ML estimates for real and hypothetical materials (not calculations):

ML-r²SCAN gives the (11-20) surface of Zr3Re5Os (space group R-3) a workfunction of 4.07 eV.